Machine-learning estimates, not calculations

ML-r²SCAN+rVV10 gives orthorhombic ZrPtGe(100) on a cubic Ir(100) substrate a work of separation of 5.56 J/m2.
ML-r²SCAN+rVV10 gives C2/m NbSb2(10-1) on I4/mmm NbGa3(101) a work of separation of 2.46 J/m2.
ML-r²SCAN+rVV10 gives CoAl(110) on NbC(001) (rock salt structure) (remark: this method has passed no lab check, and failed one on pairs that react) a work of separation of 2.67 J/m2.
ML-r²SCAN+rVV10 gives Fm-3m Al(100) on Pnma Nb2C(011) a work of separation of 3.09 J/m2.
ML-r²SCAN+rVV10 gives perovskite Ti₃AlN(110) on a cubic Cs₂TeCl₆(110) substrate (remark: this method failed a lab check: work of separation) a work of separation of 2.45 J/m2.
ML-r²SCAN+rVV10 predicts that tetragonal Nb₅Si₃(100) on a B2 TmTl(100) substrate has a work of separation of 3.12 J/m2.
ML-r²SCAN+rVV10 predicts that triclinic Ca₂V₂O₇(001) on a rhombohedral NaHF₂(011̄2) substrate has a work of separation of 0.65 J/m2.
ML-r²SCAN+rVV10 gives hexagonal Cd(0001) on an α-B₆O(0001) substrate (remark: this method failed a lab check: work of separation) a work of separation of 1.77 J/m2.
ML-r²SCAN+rVV10 predicts that CsCl-type HoRh(111) on an orthorhombic RuGa₂(001) substrate (remark: this method failed a lab check: work of separation) has a work of separation of 3.45 J/m2.
ML-r²SCAN+rVV10 gives orthorhombic Ag₃Sn(021) on a rutile-type RuO₂(100) substrate a work of separation of 1.21 J/m2.
ML-r²SCAN+rVV10 predicts that rhombohedral NaLuS₂(101̄4) on a rhombohedral LiCoO₂(101̄4) substrate has a work of separation of 0.58 J/m2.
ML-r²SCAN+rVV10 gives hexagonal ZrNi₃(0001) on a hexagonal Ta₄AlC₃(0001) substrate a work of separation of 4.68 J/m2.
ML-r²SCAN+rVV10 gives P-3m1 PtSe2(0001) on Fm-3m Pt(111) a work of separation of 1.59 J/m2.
ML-r²SCAN+rVV10 predicts that the interface between Ta(110) and MoSi₂(110) (remark: this method has passed no lab check, and failed one on pairs that react) has a work of separation of 4.73 J/m2.
ML-r²SCAN+rVV10 gives NaCl-type InTe(100) on a hexagonal Ti(101̄0) substrate a work of separation of 2.38 J/m2.
ML-r²SCAN+rVV10 predicts that the interface between Ag(001) and Sn-ended Zr₂SnC(0001) (remark: this method has passed no lab check, and failed one on pairs that react) has a work of separation of 2.01 J/m2.
ML-r²SCAN+rVV10 gives orthorhombic YSi(001) on an oP₁₀-CrB₄(100) substrate a work of separation of 3.94 J/m2.
ML-r²SCAN+rVV10 predicts that Fd-3m LiGa(100) on Fmmm Cs2P3(001) (remark: this method failed a lab check: work of separation) has a work of separation of 0.28 J/m2.
ML-r²SCAN+rVV10 gives trigonal Mg₃Nb₆O₁₁(0001) on a hexagonal Ba₄Ta₂O₉(0001) substrate a work of separation of 1.61 J/m2.
ML-r²SCAN+rVV10 predicts that orthorhombic Ca₂Sn(001) on a cubic BeSe(100) substrate has a work of separation of 1.28 J/m2.
ML-r²SCAN+rVV10 predicts that body-centered cubic Li(100) on a face-centered cubic Au(110) substrate has a work of separation of 2.94 J/m2.
ML-r²SCAN+rVV10 gives Pm-3m HfIr3(100) on P213 CoSi(100) a work of separation of 4.78 J/m2.
ML-r²SCAN+rVV10 gives tetragonal Zr₂Si(001) on a cubic Laves phase YPt₂(111) substrate a work of separation of 4.1 J/m2.
ML-r²SCAN+rVV10 predicts that Zr(0001) on Si-ended Ti3SiC2(0001) (312 MAX structure) (remark: this method has passed no lab check, and failed one on pairs that react) has a work of separation of 4.36 J/m2.